Properties predicted by machine learning for possibly hypothetical materials (not calculations).

Crystal, Space group, Method, Result
Ti3MnIn6Cu5, P3m1, ML-DFT (r2SCAN), interband imaginary permittivity ε″ at 0.5 eV 54
rhombohedral WCrIn₂Fe₂Al₂, R3, ML-DFT (r2SCAN), elastic stiffness C44 57 GPa
monoclinic Gd₃AsS₂, C2/m, ML-r2SCAN+rVV10, elastic stiffness C33 137 GPa
VMoC, Pca21, ML-DFT (r2SCAN), cell volume per atom 11 Å³ per atom